Estimates, from a fitted model

For each compound: ML-estimated bulk modulus [GPa]; ML-estimated θ_D [kelvin]; ML-estimated formation enthalpy [eV/atom]; ML-estimated highest optical phonon frequency [cm⁻¹]; ML-estimated shear modulus [GPa]
La2Rh5Si4: 140 386 -1.0 379 79
ZrTi2: 100 305 -0.04 223 36.1
LaEuO3: 130 359 -3.6 541 57
Zr3Ga: 100 325 -0.41 229 52
CaZn0.95Co0.05Si2O6: 110 576 -3.0 1059 64
monoclinic BaBe2As2O8 (P2_1/c): 65 419 -2.4 1050 40.1
Cd3As7: 42 211 -0.07 265 20.4
SrLu2SiSO9: 120 414 -3.1 1210 54
triclinic EuN2O4 (P-1): 42 267 -1.3 1517 17.3
SmDyO3: 150 399 -3.8 612 73
Ba2SrBr6: 26 167 -2.6 148 12.0
SnBiIO2: 51 193 -1.2 525 24.7
Yb9Cd4Sb9: 52 186 -0.9 170 26.7
NiBiO2I: 47 194 -1.0 576 26.0
TiNiAs: 150 385 -0.79 316 71
Al2Mo2C: 170 449 -0.29 674 98
RbPF2Cl2O9: 15 226 -0.9 1386 7.8
Sm1.98Bi0.02Ir2O7: 200 398 -2.3 655 75
Ti0.81V0.19: 100 303 0.00 276 35.1
Sn0.2Te0.8Pd (P63/mmc): 100 195 -0.45 193 24.4
Mg0.3Fe0.7O: 150 561 -2.0 484 68
AsNS: 25 274 0.11 858 18.7
Co2O4Pr: 150 411 -2.2 661 58
Cs2Tb2Zr2CuO9: 90 345 -3.1 767 46.2